Hf0.87Lu0.13O1.22N0.48 glass | ML-r2SCAN+rVV10 (remark: a learned potential made the glass) | energy of formation: -3.15 eV per atom
Al2O3-B2O3 glass (molar ratio 62:38) | ML-r2SCAN+rVV10 (remark: a learned potential made the glass) | energy of formation: -2.94 eV per atom
amorphous Sb28Hf41Se31 | ML-r2SCAN+rVV10 (remark: a learned potential made the glass) | energy of formation: -0.75 eV per atom
Ga2O3-TiO2 glass (molar ratio 73.9:26.1) | ML-r2SCAN+rVV10 (remark: a learned potential made the glass) | energy of formation: -2.22 eV per atom
amorphous In73Zn22Sb5 oxide | ML-r2SCAN+rVV10 (remark: a learned potential made the glass) | energy of formation: -1.73 eV per atom
Ge45S43Se12 glass | ML-r2SCAN+rVV10 (remark: a learned potential made the glass) | energy of formation: -0.18 eV per atom
amorphous W19Se59Te22 | ML-r2SCAN+rVV10 (remark: a learned potential made the glass) | energy of formation: -0.27 eV per atom
Si65P25H6N4 glass (ρ = 2.078 g/cm³) | ML-r2SCAN+rVV10 (remark: a learned potential made the glass) | energy of formation: 0.12 eV per atom
SiO2–Na2O–MgO glass (62.7 mol% SiO2, 20.5 mol% Na2O, 16.9 mol% MgO) | ML-r2SCAN+rVV10 (remark: a learned potential made the glass) | energy of formation: -2.81 eV per atom
S89La6Se5 glass | ML-r2SCAN+rVV10 (remark: a learned potential made the glass) | energy of formation: -0.09 eV per atom
Y0.85La0.15O1.11N0.26 glass | ML-r2SCAN+rVV10 (remark: a learned potential made the glass) | energy of formation: -3.31 eV per atom
glassy Co60Ni14Ta13Zr13 | ML-r2SCAN meta-GGA (remark: a learned potential made the glass) | energy of formation: -0.03 eV per atom
glassy Fe43Co43B14 | ML-r2SCAN meta-GGA (remark: a learned potential made the glass) | energy of formation: 0.03 eV per atom
amorphous Bi29S71 | ML-r2SCAN+rVV10 (remark: a learned potential made the glass) | energy of formation: -0.12 eV per atom
amorphous Y49Co24B27 | ML-r2SCAN meta-GGA (remark: a learned potential made the glass) | energy of formation: -0.10 eV per atom
glassy Ni74B20Zr6 | ML-r2SCAN meta-GGA (remark: a learned potential made the glass) | energy of formation: -0.16 eV per atom
Te41Ga32Ge27 glass | ML-r2SCAN+rVV10 (remark: a learned potential made the glass) | energy of formation: -0.12 eV per atom
Sc2O3–ZrO2–La2O3 glass (40.3 mol% Sc2O3, 45 mol% ZrO2, 14.7 mol% La2O3) | ML-r2SCAN+rVV10 (remark: a learned potential made the glass) | energy of formation: -3.75 eV per atom
amorphous Ta60S28Al12 | ML-r2SCAN meta-GGA (remark: a learned potential made the glass) | energy of formation: -0.43 eV per atom
Ga2O3–GeO2–HfO2 glass (47.1 mol% Ga2O3, 27.9 mol% GeO2, 25 mol% HfO2) | ML-r2SCAN+rVV10 (remark: a learned potential made the glass) | energy of formation: -2.26 eV per atom
amorphous Ge23In18Se59 | ML-r2SCAN+rVV10 (remark: a learned potential made the glass) | energy of formation: -0.35 eV per atom
Se59Te28As13 glass | ML-r2SCAN+rVV10 (remark: a learned potential made the glass) | energy of formation: 0.07 eV per atom
amorphous Al89Ta11 oxide | ML-r2SCAN+rVV10 (remark: a learned potential made the glass) | energy of formation: -3.20 eV per atom
Al2O3–CaO glass (47.1 mol% Al2O3, 52.9 mol% CaO) | ML-r2SCAN+rVV10 (remark: a learned potential made the glass) | energy of formation: -3.28 eV per atom
glassy Fe77Zr15Si8 | ML-r2SCAN meta-GGA (remark: a learned potential made the glass) | energy of formation: -0.01 eV per atom
B51Mo27W18Co4 glass | ML-r2SCAN meta-GGA (remark: a learned potential made the glass) | energy of formation: -0.07 eV per atom
Ta2O5–BaO–TiO2 glass (56.2 mol% Ta2O5, 23.4 mol% BaO, 20.3 mol% TiO2) | ML-r2SCAN+rVV10 (remark: a learned potential made the glass) | energy of formation: -3.14 eV per atom
In2O3–Ga2O3–Al2O3–ZnO glass (43.8 mol% In2O3, 23.8 mol% Ga2O3, 22.9 mol% Al2O3, 9.5 mol% ZnO) | ML-r2SCAN+rVV10 (remark: a learned potential made the glass) | energy of formation: -2.17 eV per atom
Al0.55Si0.29B0.16O1.24N0.27 glass | ML-r2SCAN+rVV10 (remark: a learned potential made the glass) | energy of formation: -2.64 eV per atom
Si0.79Ca0.21O1.19N0.4 glass | ML-r2SCAN+rVV10 (remark: a learned potential made the glass) | energy of formation: -2.54 eV per atom
H37Si63 glass (ρ = 1.854 g/cm³) | ML-r2SCAN+rVV10 (remark: a learned potential made the glass) | energy of formation: 0.20 eV per atom
Ge0.46Al0.36B0.18O1.24N0.33 glass | ML-r2SCAN+rVV10 (remark: a learned potential made the glass) | energy of formation: -1.99 eV per atom